Estimated by a model fitted to DFT

P63/mmc Ti3Al(10-10) on Ibam V6Si5(110); ML-estimated r2SCAN+rVV10; work of interfacial separation: 4.26 J/m^2
P4/mmm iron platinum (001) grown on Fm-3m mercury polonide (100); ML-estimated r2SCAN+rVV10; work of interfacial separation: 2.85 J/m^2
Im-3m tantalum(100) grown on I-42d CuBSe2(103); ML-estimated r2SCAN+rVV10 (remark: this method failed a lab check: work of separation); work of interfacial separation: 2.72 J/m^2
Pm-3m SmRh(110) grown on P63/mmc cobalt(0001); ML-estimated r2SCAN+rVV10; work of interfacial separation: 3.24 J/m^2
Fd-3m YPt2(111) grown on P63/mmc holmium(0001); ML-estimated r2SCAN+rVV10; work of interfacial separation: 3.77 J/m^2
P-4m2 AlInAs2(100) [zincblende (110)] grown on I41/a barium tungstate (001); ML-estimated r2SCAN+rVV10; work of interfacial separation: 0.9 J/m^2
P-421m AgYTe2(001) on Pca21 ZrO2(100); ML-estimated r2SCAN+rVV10; work of interfacial separation: 0.8 J/m^2
Pm-3m VRh3(111) grown on Im-3m iron(111); ML-estimated r2SCAN+rVV10; work of interfacial separation: 4.29 J/m^2
Cmcm hafnium disilicide (001) grown on Fm-3m lead sulfide (100); ML-estimated r2SCAN+rVV10 (remark: this method failed a lab check: work of separation); work of interfacial separation: 1.1 J/m^2
I41/amd lutetium orthovanadate (110) grown on P63mc indium nitride (10-10); ML-estimated r2SCAN+rVV10; work of interfacial separation: 0.98 J/m^2
Pnma Pt2Ge3(100) grown on I4/mmm TaNi2(001); ML-estimated r2SCAN+rVV10; work of interfacial separation: 3.7 J/m^2
Fm-3m calcium(100) grown on P-3m1 Ho2O2Se(01-11); ML-estimated r2SCAN+rVV10 (remark: this method failed a lab check: work of separation); work of interfacial separation: 1.7 J/m^2